Estimates, from a fitted model

ML-estimated thermal conductivity λ [W/(cm K)]
Cd2Si (cadmium silicide) = 0.074
zinc-blende cuprous fluoride = 0.0211
NiS6O3 = 0.0353
BaPC2O9 = 0.0207
Ca-Cu-Pt compound CaCuPt = 0.57
Ba4Zr3Se10 = 0.0068
chalcopyrite BeP2Sn = 0.192
Sr(HO)2 = 0.081
Ti5AgSb2 (titanium silver antimonide) = 0.0382
B0.25Ga0.75P = 0.268
Hf2Ru12P7 (hafnium ruthenium phosphide) = 0.083
Zn2AlSb3 (zinc aluminum antimonide) = 0.0380
AlS = 0.116
IrSeO4 = 0.0450
Ca0.958Ba0.05Mg0.984Fe0.005Mn0.003C2O6 = 0.050
Li4Ti2MnRe2O14 = 0.0216